Machine-learning estimates, not calculations

[estimated r²SCAN] θ-Al2O3 (space group C2/m), interstitial N (N_{i}) diffusion, q = +3: migration barrier = 1.01 eV
[estimated r²SCAN] rutile SnO2 (space group P4_2/mnm), interstitial Pt (Pt_{i}) diffusion, q = +1: migration barrier = 0.71 eV
[ML-estimated HSE] zinc-blende GaSb (space group F-43m), interstitial N (N_{i}) diffusion, q = +1: migration barrier = 0.95 eV
[ML-predicted HSE] zinc-blende CdTe (space group F-43m), interstitial W (W_{i}) diffusion, q = 0: migration barrier = 1 eV
[ML-estimated r²SCAN] wurtzite GaN (space group P6_3mc), N-vacancy-assisted migration of N-site Cl, q = +3: migration barrier = 3.88 eV
[ML-estimated HSE] SiC (space group F-43m), Bi migration by the interstitial mechanism, 3C, charge -1: migration barrier = 1.98 eV
[ML-r²SCAN] monoclinic ZrO2 (space group P2_1/c), interstitial N (N_{i}) diffusion, q = +1: migration barrier = 2.24 eV
[ML-estimated HSE] zinc-blende ZnS (space group F-43m), Zn-vacancy-assisted migration of Zn-site La, q = -1: migration barrier = 1.9 eV
[ML-r²SCAN] wurtzite AlN (space group P6_3mc), Al-vacancy-assisted migration of Al-site Na, q = -5: migration barrier = 2.49 eV
[ML-predicted r²SCAN] Nb (space group Im-3m), He migration by the interstitial mechanism, bcc: migration barrier = 0.11 eV
[surrogate r²SCAN] hexagonal BN (space group P6_3/mmc), interstitial Be (Be_{i}) diffusion, q = 0: migration barrier = 0.27 eV
[estimated HSE] anatase TiO2 (space group I4_1/amd), interstitial Mn (Mn_{i}) diffusion, q = +2: migration barrier = 0.83 eV
[estimated r²SCAN] diamond-cubic Si (space group Fd-3m), interstitial Hf (Hf_{i}) diffusion, q = +4: migration barrier = 1.7 eV
[estimated r²SCAN] C (space group Fd-3m), S migration by the interstitial mechanism, diamond-cubic, charge +2: migration barrier = 2.49 eV
[estimated r²SCAN] fluorite-type CaF2 (space group Fm-3m), interstitial Ta (Ta_{i}) diffusion, q = +3: migration barrier = 2.36 eV
[ML-estimated HSE] ordered ferroelectric ZrHfO4 (space group Pc), interstitial Al (Al_{i}) diffusion, q = -1: migration barrier = 1.51 eV
[estimated r²SCAN] diamond-cubic Ge (space group Fd-3m), interstitial Au (Au_{i}) diffusion, q = +1: migration barrier = 0.17 eV
[ML-estimated r²SCAN] WC-type TaN (space group P-6m2), N-vacancy-assisted migration of N-site Pd: migration barrier = 4.9 eV
[estimated r²SCAN] bixbyite Sc2O3 (space group Ia-3), O-vacancy-assisted migration of O-site I, q = +3: migration barrier = 2.37 eV
[surrogate r²SCAN] tetragonal TiSrO3 (space group I4/mcm), interstitial Cd (Cd_{i}) diffusion, q = +3: migration barrier = 1.54 eV
[surrogate r²SCAN] rhombohedral YOF (space group R-3m), interstitial Re (Re_{i}) diffusion, q = +3: migration barrier = 1.88 eV
[ML-estimated r²SCAN] fcc Ir (space group Fm-3m), Ir-vacancy-assisted migration of Ir-site Fe: migration barrier = 2.41 eV
[ML-estimated r²SCAN] wurtzite ZnO (space group P6_3mc), interstitial Pd (Pd_{i}) diffusion, q = +2: migration barrier = 0.98 eV
[surrogate HSE] Y3Al5O12 (space group Ia-3d), Zr migration by the interstitial mechanism, garnet, charge +4: migration barrier = 1.65 eV